Estimates, from a fitted model

For each compound: ML-estimated bandgap [electron volts]; ML-estimated average volume per atom [Å^3]; ML-estimated melting point T_m [kelvin]; ML-estimated ΔH_f [eV/atom]; ML-estimated highest zone-centre phonon frequency [cm⁻¹]
Sr3AsS 1.5, 30.7, 1800, -1.62, 230
In0.1Ga0.9As 1.3, 23.1, 1300, -0.39, 270
Hg2GdNaRb2I10 2.3, 43.1, 660, -1.16, 180
SrBi2O4 3.1, 18.19, 1200, -1.82, 640
TbH3S3 3.3, 15.29, 780, -0.99, 2400
CsK1.2Rb0.8As 0.9, 38.0, 850, -0.48, 130
BeBa2Te3 2.5, 34.4, 1500, -1.47, 400
HfSeO 2.5, 16.52, 2100, -2.68, 540